ErBi2O4Br [P4/mmm, no. 123], interstitial H, under the most favorable growth conditions for the defect by ML-r2SCAN with HSE06 band edges (remark: further charges may be stable) -> formation energy with Fermi level in mid gap 0.29 eV
Ag2Sn2Si3P6 [I-42m, no. 121], Sn-on-Si antisite defect, under the most favorable growth conditions for the defect by ML-r2SCAN+rVV10 with HSE06 band edges (remark: further charges may be stable) -> formation energy with Fermi level in mid gap 0.34 eV
BaIn2O4 [Pnma], interstitial O, in the growth that favours it most by ML-r2SCAN with HSE06 band edges (remark: further charges may be stable) -> formation energy with Fermi level in mid gap 2.44 eV
Mg2C3 (dimagnesium tricarbide) [Pnnm, no. 58], B substituting for C, under the most favorable growth conditions for the defect by ML-r2SCAN with HSE06 band edges (remark: further charges may be stable) -> formation energy with Fermi level in mid gap 0.42 eV
Cu2ZnSiSe4 (copper zinc silicon selenide) [Pmn2_1, no. 31], interstitial F by an ML model of the study of a defect (r2SCAN, against HSE06's band edges) (remark: further charges may be stable) -> defect's formation energy in mid-gap, under the growth that favours it 1.44 eV
Ag2CaSiTe2Se2 [C2, no. 5], interstitial H, under the most favorable growth conditions for the defect by ML-r2SCAN+rVV10 with HSE06 band edges (remark: further charges may be stable) -> formation energy with Fermi level in mid gap 1.12 eV
BiGaTe [Cm, no. 8], F substituting for Te, under the most favorable growth conditions for the defect by ML-r2SCAN+rVV10 with HSE06 band edges (remark: further charges may be stable) -> formation energy with Fermi level in mid gap 1.50 eV
TeOF2 [P21], O on F's site, in the growth that favours it most by ML-r2SCAN+rVV10 with HSE06 band edges (remark: further charges may be stable) -> formation energy with Fermi level in mid gap 0.39 eV